## (0 1 0)-oriented Dy2AlGe surface in Amm2
ML-PBEsol results
surface energy: 1.12 J/m²

## (1 1 3)-oriented Pr4NSe3Cl3 surface in P4/mnc
ML-r2SCAN results
surface energy: 0.49 J/m²